{"formula": "amorphous Ca28Al19.5O43.1N9.5", "xc": "ML-r²SCAN+rVV10", "remark": "a learned potential made the glass", "Young's modulus of elasticity [GPa]": 95}
{"formula": "palladium(II) selenite", "sg": "No. 11", "case": "H(i) defect", "xc": "ML-DD-RSH-CAM", "remark": "further charges may be stable", "ε(+/0) − E_v [eV]": 2.28}
{"formula": "tephroite (dimanganese silicate)", "case": "(100) surface plane, from the bulk band edges", "xc": "ML-r²SCAN+U", "VBM depth below vacuum [eV]": 4.77}
{"formula": "amorphous germanium-silicon-tellurium-selenium (17 at.% Ge, 45 at.% Si, 6 at.% Te and 32 at.% Se)", "xc": "ML-r²SCAN with HSE06's shift", "remark": "a learned potential made the glass; this method failed a lab check", "predicted optical gap E_opt from Tauc extrapolation [eV]": 1.20}
{"formula": "Cu4CrSe5", "sg": "No. 119", "xc": "ML-r²SCAN+rVV10", "bulk elastic modulus [GPa]": 56}
{"formula": "RuW/a-Al2O3 interface", "xc": "ML-r2SCAN", "remark": "a learned potential made the glass", "unrelaxed work of adhesion [J/m^2]": 2.03}
{"formula": "mückeite (CuNiBiS3)", "case": "Ni(Bi) defect, at the chemical potential limit most favorable to the defect", "xc": "ML-r²SCAN with HSE06 band edges", "remark": "further charges may be stable", "formation energy (E_F = E_g/2) [eV]": 1.05}
{"formula": "β-AlGaO3/β-Ga2O3 on β-Al1.25In0.5Ga0.25O3(001)", "xc": "an ML model of a dielectric-dependent hybrid + SOC", "remark": "this method failed a lab check", "band offset VBM(β-AlGaO3) − VBM(β-Ga2O3) [eV]": -0.10}
{"formula": "MgBeSe2", "sg": "No. 115", "case": "Be(Se) defect", "xc": "ML-HSE06", "remark": "further charges may be stable", "ε(+/0) − E_v [eV]": 2.26}
{"formula": "amorphous Si90Ta10 oxynitride with 17% N", "xc": "an ML model of a learned potential", "specific mass [g/cm3]": 2.93}
{"formula": "Sr5Ag3", "sg": "No. 193", "xc": "ML-r²SCAN+rVV10, quasi-harmonic to first order", "r²SCAN orientation-averaged coefficient of linear thermal expansion at room temperature [10⁻⁶/K]": 18.9}
{"formula": "MgZn2S3", "sg": "No. 44", "case": "N(S) defect", "xc": "ML-HSE06", "remark": "further charges may be stable", "ε(0/−) − E_v [eV]": 0.70}